Values estimated by a neural network for known or invented materials (not first-principles results).

crystal & symmetry & system & theory & remark & transition level above valence band (0/-1) [eV] \\
\hline
YZnAsO & P4/nmm, No. 129 & bismuth-for-oxygen substitution & ML-r2SCAN with HSE06 band edges & further charges may be stable & 0.88 \\